| Formula | Space group | Theory | Result |
|---|---|---|---|
| Cd$_2$SiB$_2$O$_7$ | P$\bar{4}$2$_1$m | ML-hybrid DFT (HSE06) | birefringence 0.025 |
| ZrSiSnPd9 | I4/mmm | ML-DFT (r2SCAN) | interband ε2 (5 eV) 7.29 |